{"compound": "K₃NbO₄", "space_group": "P1̄", "system": "(11̄1) surface plane, from the bulk band edges", "method": "ML-DFT-HSE06", "ionization energy [eV]": 5.36}
{"compound": "Cs2MnCl4", "space_group": "I4/mmm", "system": "(110) surface, from the bulk band edges", "method": "ML-DFT-HSE06", "ionization energy [eV]": 7.20}
{"compound": "ordered CdTe₀.₅Se₀.₅", "space_group": "P4̄m2", "system": "(100) surface plane, from the bulk band edges", "method": "ML-r²SCAN+rVV10", "ionization energy [eV]": 5.69}
{"compound": "BaCdScF7", "space_group": "Cmcm", "system": "(110) surface, from the bulk band edges", "method": "ML-DFT-r2SCAN", "ionization energy [eV]": 8.25}